{"formula": "Rb3Na2Al3Ag4F18", "sg": "P-1, No. 2", "xc": "ML-r²SCAN", "bulk modulus B [GPa]": 48.3}
{"formula": "Er4Re7Ge6", "sg": "Im-3m", "xc": "ML-r²SCAN", "bulk modulus B [GPa]": 177}